Zn2(TiO3)F2 in Pccn, Zn migration by the interstitial mechanism, charge: 2, path: the easiest
functional: ML-r2SCAN+rVV10 on a learned potential's paths
migration barrier: 0.6 eV

Ba<sub>3</sub>C<sub>2</sub>F<sub>5</sub>LaN<sub>4</sub> in Cm, #8, fluorine vacancy hopping, ion charge: -1, path: the easiest
functional: ML-HSE06 on a learned potential's paths
migration barrier: 0.6 eV

La2Mg3 in Immm, Mg migration by the vacancy mechanism, path: the easiest
functional: ML-r2SCAN on a learned potential's paths
migration barrier: 0.5 eV

AgInTe2 in I-42d, Ag migration by the vacancy mechanism, charge: 1, path: the easiest
functional: ML-r2SCAN on a learned potential's paths
migration barrier: 0.7 eV

CGe<sub>2</sub>La<sub>3</sub>Y in Immm, #71, carbon vacancy hopping, path: the easiest
functional: ML-r2SCAN on a learned potential's paths
migration barrier: 2.1 eV

MgPd5P in P4/mmm, Mg migration by the vacancy mechanism, path: the easiest
functional: ML-r2SCAN on a learned potential's paths
migration barrier: 2.8 eV

IrW in Fd-3m, #227, iridium vacancy hopping, path: the easiest
functional: ML-r2SCAN on a learned potential's paths
migration barrier: 2.4 eV

Al<sub>2</sub>BaO<sub>4</sub> in Pnma, #62, oxygen vacancy hopping, ion charge: -2, path: the easiest
functional: ML-HSE06 on a learned potential's paths
migration barrier: 0.6 eV